BL FeBr₂
functional: ML-r2SCAN+rVV10
remark: this method failed a lab check
work of separation: 0.21 J/m²

ordered AgIn₀.₅Ga₀.₅S₂ [I4̄2m, No. 121], hydrogen interstitial, in the growth that favours it most
functional: ML-r2SCAN with HSE06 band edges
remark: further charges may be stable
formation energy with Fermi level in mid gap: 1.1 eV

TaGe₂(0001)/AlN(112̄0) interface
functional: ML-r2SCAN+rVV10
remark: this method failed a lab check
work of separation: 2.2 J/m²

Ba₃BO₄F(111) [I4/mcm, No. 140]
functional: ML-r2SCAN+rVV10
surface energy: 0.8 J/m2

LaScO₃/SrZr₀.₅Hf₀.₅O₃ heterojunction, pseudomorphic on SrZr₀.₇₅Sn₀.₂₅O₃(001)
functional: an ML model of a dielectric-dependent hybrid+SOC
remark: this method failed a lab check
electron barrier from the first layer into the second: -0.5 eV

NaInO₂ [R3̄m, No. 166], interstitial sodium diffusion, ion charge: 1, path: the easiest
functional: ML-HSE06 on a learned potential's paths
migration barrier: 0.3 eV

amorphous Pb66Mg34 oxide
functional: ML-r2SCAN+rVV10
remark: a learned potential made the glass
density: 7.1 g/cm³

Fe₆CoB₄Ru [Fdd2, No. 43], neutral iron vacancy, Fe-rich
functional: ML-r2SCAN meta-GGA
formation energy: 1.6 eV

a-SiO₂/(Be,Lu)Ox/a-HfO₂ (Be:Lu = 75:25 in the interlayer)
functional: ML-r2SCAN meta-GGA
remark: a learned potential made the glass; this method failed a lab check; the HfO2 is largely crystalline
threshold shift: -0.03 V

BL CsVS₄
functional: ML-r2SCAN+rVV10
remark: this method failed a lab check
work of separation: 0.26 J/m²

MgPdAl₆ [C2/m, No. 12]
functional: ML-r2SCAN meta-GGA
plasma frequency: 6.4 eV

GaAs₀.₈₁₂₅P₀.₁₈₇₅/Sn heterojunction, pseudomorphic on GaAs(001)
functional: ML-HSE06+SOC
remark: this method failed a lab check
electron barrier from the first layer into the second: -0.1 eV

ZnAl₄As₄S [R3m, No. 160]
functional: ML-r2SCAN meta-GGA
mean lattice thermal conductivity with one isotope of each element at 300 K by the Boltzmann equation in r2SCAN: 23 W/(m K)

LuAlO₂F₂ [C2/c, No. 15]
functional: ML-r2SCAN meta-GGA
mean electron effective mass: 0.5 m_e

Nb₃Se₄/InP(110) interface
functional: ML-r2SCAN with HSE06 band edges
remark: this method failed a lab check
electron barrier: 0.4 eV

YIr₄Ge₆ [I4̄2m, No. 121]
functional: ML-r2SCAN meta-GGA
formation energy: -0.5 eV/atom

TaCrNi₄B₄ [P4̄m2, No. 115]
functional: ML-r2SCAN meta-GGA
formation energy: -0.4 eV/atom

Ag₂Hg₂Te₃O₁₂ [P2₁/c, No. 14]
functional: ML-r2SCAN meta-GGA
shear modulus: 33 GPa

amorphous Hf81Al19 oxynitride with 17% N
functional: ML-r2SCAN+rVV10
remark: a learned potential made the glass
density: 8.8 g/cm³

HfNH [F4̄3m, No. 216], gallium-for-hafnium substitution
functional: ML-HSE06 hybrid DFT
remark: further charges may be stable
transition level above valence band (0/-1): 0.3 eV

Zr₂Pd₉Sn(111) [P4/mmm, No. 123]
functional: ML-RPBE
adsorption energy of CO by RPBE: -1.2 eV

ZnF₄·3H₂O [P1̄, No. 2]
functional: ML-r2SCAN+rVV10
mean electron effective mass: 0.6 m_e

Si [Cmcm, No. 63], aluminum on a lattice site
functional: ML-r2SCAN with HSE06 band edges
remark: further charges may be stable
transition level above valence band (0/-1): 0.0 eV

ZrC/Ga₂AsP(001) interface
functional: ML-r2SCAN meta-GGA
interface energy: 0.3 J/m²